A fitted model's guesses for materials that may not exist:

- Ca₂MnVO₆ (#11), temp. 300 K: ML-r2SCAN+U phonon thermal conductivity of the isotopically pure crystal 4.6 W/(m K)
- KScSe₂ (#166), temp. 300 K: ML-DFT-r2SCAN phonon thermal conductivity of the isotopically pure crystal 4.4 W/(m K)
- Mn₄CuO₆ (#167), temp. 300 K: ML-r2SCAN+U phonon thermal conductivity of the isotopically pure crystal 4.3 W/(m K)
- stannite-type CZTS, temp. 300 K: ML-DFT-r2SCAN phonon thermal conductivity of the isotopically pure crystal 10.1 W/(m K)
- Bi16Zr7TiO40 (Cm), temperature: 300: ML-DFT-r2SCAN isotope-pure κph at room temperature, averaged over directions (BTE, r2SCAN) 1.33 W/(m K)
- RbLiYCl₅ (#15), temp. 300 K: ML-r2SCAN+rVV10 phonon thermal conductivity of the isotopically pure crystal 0.67 W/(m K)
- K₅Zn₃Ni₂F₁₅ (#225), temp. 300 K: ML-r2SCAN+U phonon thermal conductivity of the isotopically pure crystal 2.10 W/(m K)
- SnGa₃HTe₅ (#12): ML-DFT-r2SCAN isotope-pure κph at room temperature, averaged over directions (BTE, r2SCAN) 1.08 W/(m K)
- Sr₃AlSb₃ (#64), temp. 300 K: ML-r2SCAN+rVV10 phonon thermal conductivity of the isotopically pure crystal 1.60 W/(m K)
- BaMnIrS₆ (#149), temp. 300 K: ML-r2SCAN+U phonon thermal conductivity of the isotopically pure crystal 3.9 W/(m K)
- Rb₂Na₂Tl₄AgMo₃F₁₈ (#143), temp. 300 K: ML-r2SCAN+U phonon thermal conductivity of the isotopically pure crystal 0.50 W/(m K)
- SnAsP (#4), temp. 300 K: ML-r2SCAN+rVV10 phonon thermal conductivity of the isotopically pure crystal 8.2 W/(m K)
- Sr2Mn2OSe2F2 (I4/mmm), at 300 K: ML-DFT-r2SCAN phonon thermal conductivity of the isotopically pure crystal 2.00 W/(m K)
- KBe₁₆Sb₅O₂₈ (#35), temperature: 300: ML-DFT-r2SCAN isotope-pure κph at room temperature, averaged over directions (BTE, r2SCAN) 11.1 W/(m K)
- Pr₂SiO₄Se (#1), temp. 300 K: ML-DFT-r2SCAN phonon thermal conductivity of the isotopically pure crystal 2.11 W/(m K)
- Hg₃As₂Te₆ (#163), temperature: 300: ML-DFT-r2SCAN isotope-pure κph at room temperature, averaged over directions (BTE, r2SCAN) 0.38 W/(m K)